# Output of a DFT surrogate

- triclinic Tb4Mg9Be3Te6O12 (P-1, No. 2): ML-HSEsol (remark: 4f levels left out) predicted energy gap 2.58 eV
- H29C27N3O5 (P63): ML-HSE06 hybrid DFT predicted energy gap 3.92 eV
- orthorhombic TlMgFeF6 (Ima2, No. 46): ML-HSE06 hybrid DFT predicted energy gap 4.29 eV
- Cs2Mn3Bi7Mo21Se39 (R3m): ML-HSE06 hybrid DFT predicted energy gap 1.17 eV
- triclinic Sr12Bi14O33 (P1, No. 1): ML-PBE0 predicted energy gap 3.30 eV
- tetragonal Y2Pt9Ga (P4/mmm, No. 123): ML-HSE06 hybrid DFT predicted energy gap 0.00 eV
- trigonal Ru6TaMo7S26 (P-3, No. 147): ML-HSE06 hybrid DFT predicted energy gap 0.09 eV
- triclinic Rb7TlGe7SiTe12 (P1, No. 1): ML-HSE06 hybrid DFT predicted energy gap 1.95 eV
- monoclinic Ti4Ta2O13 (P2/m, No. 10): ML-HSE06 hybrid DFT predicted energy gap 3.38 eV
- trigonal Rb3Cd2BeF9 (P-3m1, No. 164): ML-HSE06 hybrid DFT predicted energy gap 6.24 eV
- Ca3Mn2Sn15Te20 (P-4): ML-HSE06 hybrid DFT predicted energy gap 0.67 eV
- monoclinic PbGaTaO5 (C2/c, No. 15): ML-HSE06 hybrid DFT predicted energy gap 3.96 eV
- monoclinic ordered Cs0.25Li0.75ScF4 (P2/m, No. 10): ML-GW (G0W0@r2SCAN) predicted energy gap 10.79 eV
- tetragonal ordered Mg0.5Cd0.5F2 (P4/mmm, No. 123): ML-DD-RSH-CAM with spin-orbit coupling predicted energy gap 10.10 eV
- tetragonal ordered Mg0.5Cd0.5Te (P-4, No. 81): ML-G0W0 with spin-orbit coupling predicted energy gap 2.70 eV
- trigonal SrCu8WO15 (P3, No. 143): ML-HSE06 hybrid DFT predicted energy gap 1.21 eV
- triclinic Rb5BaUBe2Se4S4 (P-1, No. 2): ML-DD-r2SCANH with spin-orbit coupling predicted energy gap 2.84 eV
- RbMn2InTe4 (R-3m): ML-HSE06 hybrid DFT predicted energy gap 0.34 eV
- triclinic ordered KSbTe0.5Se1.5 (P1, No. 1): ML-HSE06 hybrid DFT predicted energy gap 1.55 eV
- GaAl3Sb4 (I-42m): ML-G0W0 with spin-orbit coupling predicted energy gap 1.43 eV
- rhombohedral RuSe2 (R-3, No. 148): ML-DD-r2SCANH with spin-orbit coupling predicted energy gap 0.83 eV
- rhombohedral MnCrTaTe4 (R3, No. 146): ML-HSE06 hybrid DFT predicted energy gap 0.00 eV
- monoclinic SrFeCr2O8 (C2/m, No. 12): ML-HSE06 hybrid DFT predicted energy gap 0.96 eV
- orthorhombic Sr5Si2P6 (Pbam, No. 55): ML-HSE06 hybrid DFT predicted energy gap 0.72 eV